Surrogate-model predictions

cubic Fe(110)/tetragonal K$_2$PdCl$_4$(111) by ML-estimated r²SCAN+rVV10 (remark: this method failed a lab check: work of separation) -> work of separation 1.18 J/m²
tetragonal Nb$_5$Ge$_3$(110)/orthorhombic W$_2$C(111) by ML-estimated r²SCAN+rVV10 -> work of separation 4.74 J/m²